{"formula": "CuGaTeSe", "sg": "No. 24", "case": "Si at the Ga position", "xc": "an ML model of the study of a defect (r2SCAN+rVV10, against HSE06's band edges)", "remark": "further charges may be stable", "E_form (mid-gap Fermi level, growth conditions favoring the defect) [eV]": 0.7}
{"formula": "BiGaO3/PbHfxSn1−xO3 (x = 0.5) heterojunction, pseudomorphic on GdScO3(001)", "xc": "an ML model of a dielectric-dependent hybrid+SOC", "remark": "this method failed a lab check", "band offset VBM(BiGaO3) − VBM(PbHf0.5Sn0.5O3) [eV]": 0.2}
{"formula": "In2Ti6C5", "sg": "No. 166", "case": "(0001) surface plane", "xc": "ML-r2SCAN", "electron work function [eV]": 4.2}
{"formula": "sodium triniobate (NaNb3O8)", "sg": "No. 14", "case": "(001) surface plane", "xc": "ML-r2SCAN", "VBM depth below vacuum [eV]": 8.1}
{"formula": "Sr2TlO3F", "sg": "P4/nmm", "xc": "ML-r2SCAN+U", "bulk modulus [GPa]": 92}
{"formula": "rhodium sesquioxide (Rh2O3)", "sg": "No. 206", "case": "Rh vacancy hopping, ion charge: 3, path: the easiest", "xc": "ML-r2SCAN on a learned potential's paths", "Em [eV]": 2.1}
{"formula": "a-W0.59B0.2Cr0.11Zr0.1", "xc": "ML-r2SCAN", "remark": "a learned potential made the glass; the modulus is about 15% above a fully relaxed glass's", "Young modulus [GPa]": 216}
{"formula": "Na4Sr2Se9S", "sg": "P-421m", "case": "Bi on Se's site", "xc": "ML-HSE06", "remark": "further charges may be stable", "acceptor ionization energy (-/0) [eV]": 1.1}
{"formula": "BaNb6O16", "sg": "No. 38", "xc": "ML-G0W0 with spin-orbit coupling", "predicted E_gap [eV]": 3.3}
{"formula": "HgGa4As4S", "sg": "No. 160", "case": "S monovacancy, growth conditions most conducive to defect formation", "xc": "ML-r2SCAN with HSE06 band edges", "remark": "further charges may be stable", "E_form (EF at midgap) [eV]": 0.8}
{"formula": "GaAs1−xSbx (x = 0.5)/In0.25Al0.75As0.8125Sb0.1875 heterojunction, pseudomorphic on InP(001)", "xc": "ML-HSE06+SOC", "remark": "this method failed a lab check", "band offset VBM(GaAs0.5Sb0.5) − VBM(In0.25Al0.75As0.8125Sb0.1875) [eV]": 0.6}
{"formula": "La3NiSiS7", "sg": "No. 1", "xc": "ML-r2SCAN and HSE06", "static k value": 15}
{"formula": "BaCu2Se2(101) [Pnma] grown on InP(111)B [F-43m]", "xc": "ML-r2SCAN+rVV10 with HSE06 band edges", "band offset VBM(BaCu2Se2) − VBM(InP) [eV]": 0.2}
{"formula": "1L WS2 contacted by VN(100)", "xc": "ML-r2SCAN+rVV10 with HSE06 band edges", "remark": "this method failed a lab check", "Ec − EF at the interface [eV]": 0.3}
{"formula": "melt-quenched amorphous Si0.84B0.08Zr0.08O1.96", "xc": "ML-r2SCAN with HSE06's shift", "remark": "a learned potential made the glass; this method failed a lab check", "predicted Tauc gap [eV]": 6.4}
{"formula": "ZrO2 covered by Sc3Ti", "xc": "ML-r2SCAN", "remark": "a learned potential made the glass", "work of separation with slabs frozen at the interface geometry [J/m^2]": 5.0}
{"formula": "RbTbS2(10-14) [R-3m] with a ZrAl3(001) [I4/mmm] overlayer", "xc": "ML-r2SCAN+rVV10", "remark": "this method failed a lab check", "W_sep [J/m^2]": 0.9}
{"formula": "crystalline Nb3Ta on amorphous HfO2 with 2 O/nm² between them", "xc": "ML-r2SCAN", "remark": "a learned potential made the glass; this method failed a lab check", "effective work function [eV]": 3.8}
{"formula": "FrTlMo2O6", "sg": "No. 15", "xc": "ML-HSE06", "predicted E_gap [eV]": 3.3}
{"formula": "P-3m1 NiTe2(0001) on P3121 BeF2(10-10)", "xc": "ML-r2SCAN+rVV10 with HSE06 band edges", "remark": "this method failed a lab check", "Ec − EF at the interface [eV]": 3.8}
{"formula": "melt-quenched amorphous Hf0.66La0.16Ta0.1Al0.08O1.93", "xc": "ML-r2SCAN+rVV10", "remark": "a learned potential made the glass", "formation energy [eV per atom]": -3.7}
{"formula": "Si(100)/PtSb interface, with interfacial Pt", "xc": "ML-r2SCAN with HSE06 band edges", "remark": "this method failed a lab check", "Ec − EF at the interface [eV]": 0.7}
{"formula": "melt-quenched amorphous Se0.86Sb0.14", "xc": "an ML model of a learned potential", "ρ [g/cm^3]": 4.5}
{"formula": "melt-quenched amorphous Zr0.62La0.25Si0.13O1.88", "xc": "ML-r2SCAN with HSE06's shift", "remark": "a learned potential made the glass; this method failed a lab check", "predicted Tauc gap [eV]": 5.3}